Rough figures, taken from calculations and perturbed at random

4H-SiC, 1NN complex of the Be-on-Si substitution with Ga at a site normally held by Si by approximate HSE06 -> binding energy for all-neutral constituents -0.25 eV
α-GaN, one Li atom in place of a host Ga atom and the Si-on-Ga substitution on neighbouring sites by approximate HSE06 -> binding energy for E_F pinned at the conduction band's bottom 1.34 eV
monoclinic HfO2, Sn_Hf-Zr_Hf pair by approximate HSE06 -> stabilization energy of the pair in Sn_Hf(0) + Zr_Hf(0) → Sn_Hf–Zr_Hf(0) -0.3 eV
alpha-Al2O3 (R-3c), nearest-neighbour pair of Ga occupying one Al site and C on the Al sublattice by approximate HSE06 -> binding energy of the neutral pair 0.1 eV
silicon, platinum on the silicon site next to interstitial sodium by approximate HSE06 -> binding energy with pair and constituents neutral 0.88 eV
monoclinic ZrO2 (P21/c), Ca-on-Zr substitution with one Cl atom in place of a host O atom as its nearest neighbour by approximate HSE06 -> reaction energy gain for Ca_Zr(-2) + Cl_O(0) → Ca_Zr–Cl_O(-2) 1.04 eV